Properties predicted by machine learning for materials that may not exist.

At the ML-r²SCAN level, a (100)-oriented Ba2 Mn1 Ni1 O6 surface [I4/m] shows a surface energy σ of 0.87 J/m2.
According to ML-r²SCAN, a (11-23)-oriented Ga6 La1 surface [R3m] has a vacuum work function of 4.05 eV.
According to an ML model of a dielectric-dependent hybrid + SOC, the SrZr0.25Ti0.75O3/LaScO3 interface grown on LaGaO3(001) (remark: this method failed a lab check) has a valence band offset of SrZr0.25Ti0.75O3 with respect to LaScO3 of -0.11 eV.
According to ML-HSE06 + SOC, the GaAs0.25Sb0.75/In0.3125Al0.6875As interface grown on InP(001) (remark: this method failed a lab check) has a conduction band offset of In0.3125Al0.6875As with respect to GaAs0.25Sb0.75 of 0.12 eV.
At the ML-r2SCAN+rVV10 with HSE06 band edges level, Nd on Sn's site in SnS [Pnma] (remark: further charges may be stable; 4f levels left out) shows a (+1/0) thermodynamic transition level above the valence band edge of 1.18 eV.
At the ML model of a learned potential level, a-Te0.41Se0.4Si0.13Ge0.06 shows a mass density of 4.39 g/cm3.
According to ML-r2SCAN, quasi-harmonic to first order, Ca2 Ga6 Pd4 Ru3 Sn14 [P-6] has a direction-averaged linear expansion coefficient αL(300 K) computed with the r2SCAN functional of 12.8 10⁻⁶/K.
According to ML-r²SCAN, C3 Nb2 Ti1 [C2/m] has a bulk modulus K of 299 GPa.
At the ML-r²SCAN level, Na21 S10 Se5 [C2/m] shows a rigidity modulus of 14.1 GPa.
According to ML-r2SCAN on a learned potential's paths, strontium vacancy migration in SrTiO3 (strontium titanium oxide) [P4mm] (ion charge: 2, path: the easiest) has an Em of 4.05 eV.
According to ML-r²SCAN, Cu1 Mg3 Pd12 [P4/mmm] has a plasma frequency of 5.02 eV.
According to ML-RPBE, a (111)-oriented ordered W0.25Mo0.75C surface [Pmmm] has an OH adsorption energy using the revised PBE functional of Hammer, Hansen and Nørskov of -0.77 eV.
According to ML-r2SCAN+rVV10, a (10-1)-oriented S3 Sc1 surface [P2_1/m] (from the bulk band edges) has an ionization potential of 5.77 eV.
According to ML-r2SCAN+rVV10 with HSE06 band edges, the fcc Ni(111)/tetragonal SnF4(001) interface (remark: this method failed a lab check) has an n-type Schottky barrier height of 0.03 eV.
According to ML-r²SCAN, Ba1 Hf6 Sc2 Si4 Sn1 Y1 [Pmmm] has an enthalpy of formation of -0.61 eV/atom.
According to ML-HSE06 + SOC, the GaAs0.4375P0.5625/AlAs0.0625Sb0.9375 interface grown on GaAs(001) (remark: this method failed a lab check) has a valence band offset of GaAs0.4375P0.5625 with respect to AlAs0.0625Sb0.9375 of -0.79 eV.
According to ML-HSE06, BaSnSiS4 [P21/m] has an electronic part of the relative permittivity (εel) of 5.52.
At the ML-r2SCAN with HSE06's shift level, amorphous Zr38La33Hf15Pb14 oxide (remark: a learned potential made the glass; this method failed a lab check) shows an estimated optical band gap (Tauc) of 3.99 eV.
According to ML-r2SCAN+rVV10, hexagonal WC(11-20) deposited on orthorhombic Ca2Si(001) (remark: this method failed a lab check) has a work of interfacial separation of 2.49 J/m2.
According to ML-r2SCAN+rVV10, Ge1 O6 Sc2 Ta2 [Cmcm] has a bulk modulus K of 170 GPa.
According to ML-r2SCAN+rVV10, amorphous Si65N24H11 at 2.564 g/cm³ (remark: a learned potential made the glass) has a Young modulus of 142 GPa.
According to ML-r²SCAN, Ba8 Hf6 O21 [C2] has an effective mass of electrons of 1.31 m0.
At the ML-r²SCAN level, the neutral V_Zr defect in Au2 Zn1 Zr1 [Fm-3m] (Zr-rich limit) shows a formation energy of 1.82 eV.
At the ML-HSE06 + SOC level, the In0.375Ga0.625N/Al0.5Ga0.5N interface grown on Mg0.25Zn0.75O(0001) (remark: this method failed a lab check) shows a valence band offset of In0.375Ga0.625N with respect to Al0.5Ga0.5N of 0.58 eV.
According to ML-r2SCAN with HSE06's shift, a-Ge0.6Te0.21Sb0.19 (remark: a learned potential made the glass; this method failed a lab check) has an estimated optical band gap (Tauc) of 0.28 eV.
At the ML-r²SCAN level, the (100) surface of La2Pt3ZnSn4 [P-4m2] shows an E_ads of NH3 (r2SCAN) of -0.97 eV.
According to ML-r²SCAN, V3MoRu2 [P4/mmm] has a bulk modulus K of 256 GPa.
According to ML-r2SCAN+D3, a-Se0.57S0.26Sb0.09As0.08 (remark: a learned potential made the glass) has a per-atom formation energy of 0.03 eV/atom.
At the ML-r2SCAN+rVV10 level, Cl6 Cs1 Li1 Os1 [P-1] shows an enthalpy of formation of -1.40 eV/atom.
According to ML-r2SCAN+rVV10 with HSE06 band edges, the As_Si defect in SiSe2 (silicon diselenide) [P2_1/c] (remark: further charges may be stable) has a (+1/0) thermodynamic transition level above the valence band edge of 1.20 eV.
According to ML-r²SCAN, Ag1 Li1 Pa2 S6 [Cm] has a κL (avg., isotopically pure, 300 K, r2SCAN-BTE) of 1.25 W m-1 K-1.
At the ML-r2SCAN+rVV10 level, bilayer ThS3 (remark: this method failed a lab check) shows an interlayer separation energy of 0.279 J/m2.